ML-r2SCAN predicts that amorphous silicon aluminum oxynitride (Al/(Si+Al) = 0.08, N/(N+O) = 0.39) (remark: a learned potential made the glass) has a formation energy of -2.09 eV/atom.

ML-HSE06 gives BaMgS2 in P1 an estimated band gap of 3.42 eV.

ML-r2SCAN predicts that the rubidium potassium zinc oxide RbKZn3O4 in Cm, no. 8 has a hole mass of 2.81 m_e.

ML-r2SCAN gives a (101) slab of cesium niobium oxide CsNbO3 in P-42_1c, no. 114 an ionization potential of 5.26 eV.

ML-r²SCAN+rVV10 gives C10H9FN2O4 in P-1, no. 2 an estimated band gap of 2.72 eV.

ML-r²SCAN+rVV10 gives amorphous Bi0.74Sn0.17Si0.09O1.63 (remark: a learned potential made the glass) a Young's modulus of 52.8 GPa.

ML-r2SCAN gives Ca2Ga4Sb3Cr in P-4m2 an estimated band gap of 0.00 eV.

ML-r²SCAN+U gives the rubidium manganese chloride Rb2Mn3Cl8 in C2/m, no. 12 a hole mass of 12.5 m_e.

ML-r²SCAN+rVV10 predicts that Fm-3m copper(110) on an I4/mmm Sr4P2O(001) substrate, coincidence cell 3 (remark: this method failed a lab check) has a work of separation of 1.43 J/m².

ML-HSE06 predicts that the (100) surface of CaBi2Sb2O9 in Cmc21 (from the bulk band edges) has an ionization potential of 8.48 eV.

ML-r2SCAN predicts that the Ga2AsP(001)/ditantalum silicide interface has an interface energy of 1.22 J/m².

ML-DD-RSH-CAM gives antisite selenium on the zinc sublattice (Se(Zn)) in cesium zinc selenide Cs2Zn3Se4 in Ibam, no. 72 (remark: further charges may be stable) a transition level above valence band (0/-1) of 2.19 eV.